Approximate values from a learned model (not calculations):

[ML-r²SCAN+U] trigonal SnCrLaO6 in P-31c: predicted energy gap = 0.49 eV